{"compound": "a-Hf₀.₇₉Al₀.₂₁O₁.₁₁₁N₀.₅₂₃", "method": "ML-r2SCAN with HSE06's shift", "remark": "a learned potential made the glass; this method failed a lab check", "estimated E_Tauc [eV]": 3.73}
{"compound": "cubic LaB₆ (111) on cubic ZnS (100)", "method": "ML-r2SCAN+rVV10", "remark": "this method failed a lab check", "ideal work of separation (W_sep) [J/m2]": 0.86}
{"compound": "IrGe contact on BP (001)", "method": "ML-DFT-r2SCAN", "specific interfacial energy [J/m2]": 0.97}
{"compound": "a-(La₂O₃)₀.₇₃₉(HfO₂)₀.₂₆₁", "method": "ML-r2SCAN+rVV10", "remark": "a learned potential made the glass", "mass density (ρ) [g cm⁻³]": 6.68}
{"compound": "monolayer GaTe on NbC(100)", "method": "ML-r2SCAN+rVV10", "unrelaxed W_sep [J/m2]": 0.52}
{"compound": "Hf₂N₅NbRbZr", "space_group": "#160", "method": "ML-DFT-r2SCAN", "heat of formation [eV atom⁻¹]": -1.53}
{"compound": "a-Si₀.₅₃Ti₀.₂₇La₀.₂O₀.₉₇N₀.₆₂", "method": "ML-DFT-HSE06", "remark": "a learned potential made the glass", "estimated bandgap with tail states [eV]": 3.28}
{"compound": "In₃SbSn", "space_group": "#11", "method": "ML-r2SCAN+rVV10", "compression modulus [GPa]": 40.4}
{"compound": "cubic GeTe (111)/cubic GaP (110) heterostructure", "method": "ML-r2SCAN+rVV10 with HSE06 band edges", "VBO (film − the substrate) [eV]": 0.92}
{"compound": "NOP₂₀V₁₆", "space_group": "#176", "method": "ML-DFT-r2SCAN", "heat of formation [eV atom⁻¹]": -0.80}
{"compound": "Ge₃O₁₂SZn₇", "space_group": "#36", "method": "ML-r2SCAN+rVV10", "effective mass of holes [m0]": 4.1}
{"compound": "H₂ILi", "space_group": "#63", "method": "ML-DFT-HSE06", "estimated energy gap [eV]": 5.92}
{"compound": "CrGeLiO₄ (211) surface", "space_group": "#95", "system": "from the bulk band edges", "method": "ML-DFT-HSE06", "ionization potential [eV]": 7.49}
{"compound": "MgO₅Zr₂", "space_group": "#62", "method": "ML-r2SCAN+U", "estimated energy gap [eV]": 4.34}
{"compound": "P63/mmc InSe(0001) on P-43m Cu3TaSe4(100)", "method": "ML-r2SCAN+rVV10", "remark": "this method failed a lab check", "ideal work of separation (W_sep) [J/m2]": 0.49}
{"compound": "CrHf2Ge2TaN8", "space_group": "P2221", "method": "ML-DFT-r2SCAN", "shear modulus [GPa]": 135}
{"compound": "Rh7Te11", "space_group": "I-42m", "system": "(103) surface", "method": "ML-r2SCAN+rVV10", "surface energy σ [J/m2]": 0.82}
{"compound": "Ni₂Si₃", "space_group": "#116", "method": "ML-DFT-r2SCAN", "estimated energy gap [eV]": 0.00}
{"compound": "YRuGe", "space_group": "Pnma", "method": "ML-DFT-r2SCAN", "estimated energy gap [eV]": 0.00}
{"compound": "NiV (110) surface", "space_group": "#221", "method": "ML-DFT-r2SCAN", "WF [eV]": 4.47}
{"compound": "COTi₃ (130) surface", "space_group": "#63", "method": "ML-DFT-r2SCAN", "WF [eV]": 3.53}
{"compound": "AuSb₂ contact on GaP (001)", "method": "ML-DFT-r2SCAN", "specific interfacial energy [J/m2]": 0.81}
{"compound": "Ir₁₆Re₂Sc₉Ta₃", "space_group": "#139", "method": "ML-DFT-HSE06", "estimated energy gap [eV]": 0.00}
{"compound": "Mg6Ga3NiF23", "space_group": "P21/c", "method": "ML-DFT-HSE06", "estimated energy gap [eV]": 6.51}